Estimates from a network trained on simulations for real and hypothetical materials.

Formula	Symmetry	Functional	Mean electron effective mass [electron masses]
Li2Tl2CuBiSe3S3	C2, No. 5	ML-DFT (r2SCAN)	0.215
Rb2Ca2BiAs	P4mm	ML-r2SCAN+rVV10	0.218
SrWON2	Pca21, No. 29	ML-DFT (r2SCAN)	0.77
Pu2Np3H5I6Br4	P4/mmm, No. 123	ML-r2SCAN+rVV10	16.0
MnHF3	C2, No. 5	ML-DFT (r2SCAN)	0.59
La4Zn2Bi2WO15	P-1, No. 2	ML-r2SCAN+rVV10	1.49
C3H10YBr4Sb	P21/m, No. 11	ML-r2SCAN+rVV10	2.06
CdPdO3	P21/m	ML-DFT (r2SCAN)	1.60
CsAlP2Se6S	C2, No. 5	ML-r2SCAN+rVV10	0.89
Mg2Be2Ni2RuO8	R3, No. 146	ML-r2SCAN+U+rVV10	6.3
Mg2TiMn9Ag2Te4S10	I-42m, No. 121	ML-DFT (r2SCAN)	3.3
K3Sr2TaO6	C2/m	ML-DFT (r2SCAN)	0.83
ordered CaSe0.5S0.5	P-6m2, No. 187	ML-r2SCAN+rVV10	0.48
YTa2O5N	Pnma, No. 62	ML-DFT (r2SCAN)	1.45
NiTe2PdS4	Pna21, No. 33	ML-r2SCAN+rVV10	0.91
Li2Ti2AlTl3Cl12	P2/m, No. 10	ML-r2SCAN+rVV10	12.6